ML-DFT-r2SCAN gives CoNiB glass (atomic ratio Co:Ni:B = 83:6:11) (remark: a learned potential made the glass) a density of 8.63 g/cm³.